According to ML-r2SCAN+rVV10, the WO2(111)/CuPd(110) interface (remark: this method failed a lab check) has an ideal work of separation of 1.9 J m-2.